Estimates, from a fitted model

# ML-estimated lattice constant c [Å]; ML-estimated Debye temperature [K]; ML-estimated shear modulus G [GPa]
C2 Ge2 Yb1 [I4/mmm, no. 139], 10.87, 325, 53
Ba2 Ga1 Nb1 O6 [I4/m, no. 87], 7.24, 448, 80
Cr1 F6 K1 Mn1 [P321, no. 150], 7.39, 357, 24.3
Au3 Gd1 [R-3m, no. 166], 9.85, 167, 30.7
NaTbSe0.05Te1.95 [R-3m, no. 166], 23.71, 194, 19.3
Li3B0.95Ga0.05N2 [P42/mnm, no. 136], 6.91, 650, 42.2
Gd2Ag [I4/mcm], 6.05, 164, 17.6
La0.96Pr0.04Fe10V2 [I4/mmm], 5.31, 362, 61
Al8 Fe4 La1 [I4/mmm, no. 139], 5.26, 492, 75
Cd1 O1 Se3 [R-3, no. 148], 12.05, 190, 15.2
Ge4 Nb3 Sm2 [P41212, no. 92], 6.84, 331, 70
Au3 Mg2 O14 P3 [R-3m, no. 166], 12.58, 340, 35.7
Ga3 Mn3 Si5 Ti7 [P63/mmc, no. 194], 7.01, 503, 89
ordered TlAl0.5Ga0.5S2 [I-4, no. 82], 6.81, 190, 15.9
As1 Co1 In1 [P63/mmc, no. 194], 6.98, 289, 47.8
Ce1 In3 Pt2 [P6/mmm, no. 191], 4.852, 223, 45.1
Co4 Cu1 Sm1 [P6/mmm, no. 191], 4.325, 318, 45.6
V1.34Nb0.66SC [P63/mmc], 11.60, 543, 108
Sr3Sn [P63/mmc], 14.97, 187, 13.8
Ga1 Mg1 Sc1 [P-62m, no. 189], 4.174, 437, 50.1
SrCu2Sb1.73As0.27 [I4/mmm, no. 139], 11.57, 225, 21.6
Rb3Ti2Cl9 [P63/mmc], 12.21, 182, 8.1
Ag2 O11 P4 [R-3c, no. 167], 12.53, 329, 21.1
Ir1 Sb2 Tb1 [P4/nmm, no. 129], 8.97, 230, 40.1
Fe1 La1 Mn1 Si2 [I4/mmm, no. 139], 10.06, 401, 69
Na1 Nb1 Ni3 O6 [R-3c, no. 167], 12.55, 497, 68
Cu9 Er1 Ge4 [I4/mcm, no. 140], 7.77, 328, 51
Fe1.8Ni0.2P [P-62m, no. 189], 4.109, 464, 83
Cd1 Cs4 F12 Mn3 [R-3m, no. 166], 16.71, 281, 24.5
InTa3F18 [P-3c1], 10.54, 224, 15.8
YNb3 [R-3m], 15.97, 213, 26.8
MnNbCuO [P4/nmm], 10.06, 314, 59